Approximate values from a learned model for real and hypothetical materials (not simulated directly)

Cs2KPaS4 [P2/m], temperature: 300 by ML-r2SCAN+rVV10 => direction-averaged phonon thermal conductivity of the isotopically pure crystal at 300 K from the Boltzmann transport equation with r2SCAN 1.40 W/m·K
Ca2TeSe [R3m] by ML-r2SCAN+rVV10 => direction-averaged phonon thermal conductivity of the isotopically pure crystal at 300 K from the Boltzmann transport equation with r2SCAN 2.57 W/m·K
Ga4Al2O9 [P321], temperature: 300 by ML-r2SCAN => direction-averaged phonon thermal conductivity of the isotopically pure crystal at 300 K from the Boltzmann transport equation with r2SCAN 10.8 W/m·K
SnLi2Se3 [Cc] by ML-r2SCAN+rVV10 => direction-averaged phonon thermal conductivity of the isotopically pure crystal at 300 K from the Boltzmann transport equation with r2SCAN 3.18 W/m·K